Surrogate-model predictions

Crystal  Symmetry  System  Theory  Result
α-Al<sub>2</sub>O<sub>3</sub>  -  pair made of copper at an interstitial site and chlorine incorporated on the oxygen sublattice  ML-predicted HSE06  binding energy (Cl<sub>O</sub><sup>•</sup> + Cu<sub>i</sub><sup>••</sup> -> (Cl<sub>O</sub>-Cu<sub>i</sub>)<sup>•••</sup>, isolated defects minus complex) -0.49 eV
ZnO  -  pair made of antisite zinc on the oxygen sublattice and tin incorporated on the zinc sublattice  ML-HSE06  binding energy (E<sub>F</sub> at midgap, isolated defects minus complex) -0.39 eV
tungstenite (WS<sub>2</sub>)  P6<sub>3</sub>/mmc  pair made of zinc incorporated on the tungsten sublattice and lutetium incorporated on the tungsten sublattice  ML-predicted HSE06  binding energy (Lu<sub>W</sub>′ + Zn<sub>W</sub>′ -> (Lu<sub>W</sub>-Zn<sub>W</sub>)′′, isolated defects minus complex) -0.03 eV
GaN  -  pair made of interstitial gallium and strontium incorporated on the gallium sublattice  ML-estimated HSE06  binding energy (E<sub>F</sub> at the CBM, isolated defects minus complex) 0.98 eV